ML estimates for possibly hypothetical materials (not calculations).

At the ML-r²SCAN level, Na2AgInP2 [Ibam] shows an effective mass of holes of 0.4 m₀.